Mo₃CrZn₂H₆O₄ (C2, No. 5); ML-r2SCAN+rVV10; me* 2.74 mₑ
Tb₂NiAs₄Pd (P-6m2, No. 187); ML-DFT (r2SCAN); ħω_p 4.13 eV
scandium titanium zinc carbide Sc₂TiZnC (P4/mmm, No. 123), neutral Zn vacancy (V_Zn), Zn-rich conditions; ML-DFT (r2SCAN); formation energy 2.95 eV
rubidium barium yttrium chloride RbBaYCl₆ (P-31c, No. 163); ML-hybrid DFT (HSE06); estimated energy gap 6.76 eV
Y3VS (Pm-3m); ML-DFT (r2SCAN); ħω_p 1.83 eV
DyBr₃O₉ (P2₁/c, No. 14), native O interstitial (Oᵢ); ML-hybrid DFT (HSE06) (remark: further charges may be stable; 4f levels left out); (1+/0) CTL above the VBM 1.48 eV
HfZnSiO₅ (C2/c, No. 15); ML-DFT (r2SCAN); effective hole mass 2.56 mₑ
intermetallic Zr₃Cu₂Zn (Fd-3m, No. 227), (331) slab; ML-DFT (r2SCAN); E_vac − EF 3.74 eV
cubic Pd₁₆S₇(110) grown on hexagonal Mg(10-11), coincidence cell 2; ML-r2SCAN+rVV10 (remark: this method failed a lab check); W_sep 2.95 J/m²
platinum containing dissolved gallium at 700 kelvin; ML-DFT (r2SCAN); intergranular segregation free energy -0.09 eV
Sc₂Ca₃Ge₄O₁₄ (C2, No. 5), neutral O vacancy (V_O), O-rich conditions; ML-DFT (r2SCAN); formation energy 3.45 eV
trigonal CaI₂(0001)/GaSe(0001) [P6₃/mmc] interface; ML-r2SCAN+rVV10 with HSE06 band edges; valence band step from GaSe to CaI₂ -1.44 eV